Estimated by a model fitted to DFT

* hexagonal Ru$_7$B$_3$(11-20) on top of cubic iron(110): ML-estimated r²SCAN+rVV10 work of separation (WoS) 4.94 J/m^2
* rhombohedral yttrium oxyfluoride (0001) on top of trigonal AgScSe$_2$(0001): ML-estimated r²SCAN+rVV10 work of separation (WoS) 0.52 J/m^2
* orthorhombic chrome carbide (001) on top of monoclinic Pt$_3$Si(11-1): ML-estimated r²SCAN+rVV10 work of separation (WoS) 4.28 J/m^2
* Tl(0001) on B-ended AlB2(0001) (aluminium diboride structure): ML-estimated r²SCAN+rVV10 (remark: this method has passed no lab check, and failed one on pairs that react) interfacial cleavage energy 1.31 J/m^2
* Fm-3m LaMg3(110) on Pnma ThSe2(100): ML-estimated r²SCAN+rVV10 (remark: this method failed a lab check: work of separation) work of separation (WoS) 1.2 J/m^2
* cubic tantalum(111) on top of cubic indium phosphide (111)A: ML-estimated r²SCAN+rVV10 (remark: this method failed a lab check: work of separation) work of separation (WoS) 3.26 J/m^2
* cubic YNi$_2$(111) on top of tetragonal PZT 50/50 (110) [perovskite (100)]: ML-estimated r²SCAN+rVV10 (remark: this method failed a lab check: work of separation) work of separation (WoS) 2.68 J/m^2
* tetragonal zirconium trialuminide (001) on top of cubic platinum(111): ML-estimated r²SCAN+rVV10 work of separation (WoS) 5.1 J/m^2
* orthorhombic SrSn(111) on top of cubic tantalum(110): ML-estimated r²SCAN+rVV10 work of separation (WoS) 2.14 J/m^2
* tetragonal zinc aluminum telluride (100) on top of cubic strontium sulfide (100): ML-estimated r²SCAN+rVV10 work of separation (WoS) 0.26 J/m^2
* cubic neodymium monoselenide (100) on top of cubic sodium(111): ML-estimated r²SCAN+rVV10 work of separation (WoS) 0.51 J/m^2
* P63/m Nb3Te4(10-10) on P6/mmm LaGa2(0001): ML-estimated r²SCAN+rVV10 work of separation (WoS) 1.65 J/m^2